1. ordered Na0.25Li1.75O (No. 166): ML-DFT-r2SCAN E_f -1.88 eV/atom
2. HfSiO4 with a Ti3Zn overlayer: ML-DFT-r2SCAN (remark: a learned potential made the glass) unrelaxed work of separation 2.36 J/m^2
3. YUCu2Si4Ir2 (Fm-3m): ML-DFT-r2SCAN E_f -0.69 eV/atom
4. Fe(110)–SrMoO4(001) (scheelite structure) interface: ML-r2SCAN+rVV10 (remark: this method failed a lab check) interfacial cleavage energy 1.21 J/m^2